Machine-learning estimates, not calculations

## ScAl$_{3}$(111)/Th$_{3}$N$_{4}$(0001)
ML-predicted r²SCAN+rVV10 results
remark: this method failed a lab check: work of separation
work of separation: 1.52 J/m^2

## I4/mcm CoSn2(110) on P63/mmc Ti(0001)
ML-predicted r²SCAN+rVV10 results
work of separation: 3.36 J/m^2

## MgCu$_{2}$(100)/HfN(100)
ML-predicted r²SCAN+rVV10 results
work of separation: 2.13 J/m^2

## ilmenite-type CaSnO$_{3}$(01-12)/CaGa$_{4}$O$_{7}$(100)
ML-predicted r²SCAN+rVV10 results
work of separation: 1.63 J/m^2

## NbC(100)/Ba$_{2}$ZrO$_{4}$(001)
ML-predicted r²SCAN+rVV10 results
remark: this method failed a lab check: work of separation
work of separation: 0.75 J/m^2

## R32 Ni3Se2(10-11) on Pnnm In4Se3(010)
ML-predicted r²SCAN+rVV10 results
remark: this method failed a lab check: work of separation
work of separation: 0.54 J/m^2

## Cu$_{3}$Sn(100)/Cu(100)
ML-predicted r²SCAN+rVV10 results
work of separation: 2.72 J/m^2

## CoGa$_{3}$(111)/HfB$_{2}$(10-11)
ML-predicted r²SCAN+rVV10 results
work of separation: 2.75 J/m^2